Learned estimates of DFT results for real and hypothetical materials (not first-principles results):

When the Sc₂O₃(110)/Cu₃TaS₄(110) heterojunction is calculated with ML-r²SCAN+rVV10 with HSE06 band edges, the valence offset (film less substrate) is -1.8 eV.

We ran an ML model of a learned potential on a-Te₃₂As₂₉Ge₁₄Al₁₄Se₁₁ and found that its density is 4.8 g/cm³.

We ran ML-r²SCAN+rVV10 on hexagonal V₄C₂SbAs in P6̄m2 and found that its energy of formation is -0.5 eV/atom.

We ran ML-r²SCAN+rVV10 with HSE06 band edges on the GaP(110)/SrNiF₆(101̄0) heterojunction and found that its valence offset (film less substrate) is 3.0 eV.

We ran ML-r2SCAN on trigonal PdCs₂TeO₆ in P3̄m1 (remark: without LO-TO splitting) and found that its top optical phonon is 662 cm-1.

When TiAlN₂(001) [rock salt (100)] deposited on MgTi₂O₅(001) is calculated with ML-r²SCAN+rVV10 with HSE06 band edges (remark: this method failed a lab check), the electron barrier is 0.5 eV.

When the (110) surface of Ti2YN in Cmmm is calculated with ML-r2SCAN, the work function is 3.3 eV.

When the (2 2 1) surface plane of cubic HgNb₃ in Pm3̄n is calculated with ML-r²SCAN+rVV10, the surface energy is 2.4 J/m2.